Estimates, from a fitted model

# ML-estimated thermal conductivity [W/(cm K)]; ML-estimated melting point [K]; ML-estimated Young's modulus [GPa]; ML-estimated formation energy [eV per atom]
KClF6 [R-3]: 0.0114, 387, 22.1, -1.23
SbClOF8: 0.0097, 264, 15.2, -1.51
SmSbTe2O [P4/nmm, no. 129]: 0.0112, 1248, 60, -1.51
HfCs0.1Rb1.9Se3 [P21/m, no. 11]: 0.0076, 1265, 26.0, -1.54
SnIrS: 0.102, 1572, 204, -0.50
SbGa3SnTe7: 0.0068, 849, 40.2, -0.35
Na9InTe6: 0.0100, 1066, 24.1, -0.98
Fe2SiO5: 0.075, 1657, 194, -2.21
Pr2Ge2O7: 0.0216, 1709, 140, -2.89
BeAsO3: 0.062, 1046, 90, -2.08
Na3S2: 0.0275, 1122, 41.0, -1.15
AgLaTe2 [I-42d, no. 122]: 0.0092, 1456, 56, -1.17
Al0.01Au5.67H0.99: 0.79, 992, 64, 0.14
Yb5Mg2Sn6: 0.093, 1243, 68, -0.63
BrO: 0.0215, 270, 14.8, -0.07
CaSc2Se4: 0.0217, 1705, 77, -1.99
Sr3Ag2(GeSe4)2: 0.0051, 1171, 51, -1.10
Sc1.2Yb0.8Si2O7: 0.051, 2157, 202, -3.52
Y2Dy12P7: 0.055, 1977, 107, -1.21
KCdP: 0.0348, 1133, 54, -0.48
SmGaPd: 0.112, 1449, 76, -0.90
Ca4GdBi3O10 [Cm, no. 8]: 0.0120, 1528, 92, -2.50
Rb2Hf3SF12: 0.0135, 1148, 62, -3.70
SrTb2GeSe6: 0.0073, 1417, 64, -1.63